# ML estimates for known or invented materials

Ba₂Bi₂O₇ in Imma, no. 74, La substituting for Ba | ML-HSE06 (remark: further charges may be stable) | donor level (+1/0) above Ev: 1.4 eV